Surrogate-model predictions

corundum (aluminum oxide), N-W pair (N_O–W_Al) by estimated HSE06 -> E_b for (N_O–W_Al)^{3-} from N_O^{-} + W_Al^{2-} (positive if bound) -0.64 eV
aluminum nitride, B-Mn pair (B_Al–Mn_Al) by surrogate HSE06 -> E_b for (B_Al–Mn_Al)^{2+} from B_Al^{0} + Mn_Al^{2+} (positive if bound) 0.45 eV
monoclinic hafnia in P21/c, O-O pair (O_Hf–O_i) by estimated HSE06 -> E_b for Fermi level at the host's own trapped hole's level (positive if bound) -0.41 eV
3C-SiC in F-43m, interstitial F next to interstitial N by ML-predicted HSE06 (remark: shallow levels aren't counted) -> (-/2-) defect level above the top of the valence band 2.14 eV
HZO in Pc, Sb-vacancy pair (Sb_Hf–V_Zr), an ordered alloy by ML-predicted HSE06 -> E_b for (Sb_Hf–V_Zr)^{5-} from Sb_Hf^{-} + V_Zr^{4-} (positive if bound) -0.15 eV
beta-gallium(III) oxide, Sc-O pair (Sc_Ga–O_i) by ML-predicted HSE06 (remark: shallow levels aren't counted) -> (2+/+) defect level above the top of the valence band 0.55 eV
Si in Fd-3m, Fe migration by the interstitial mechanism, diamond-cubic, charge +2 by surrogate HSE06 -> migration barrier 0.84 eV
silica in P3221, Mg hopping between interstitial positions, α-quartz, q=0 by ML-r2SCAN -> migration barrier 0.72 eV
gallium nitride, Zr hopping between interstitial positions, q=+4 by ML-HSE06 -> migration barrier 1.71 eV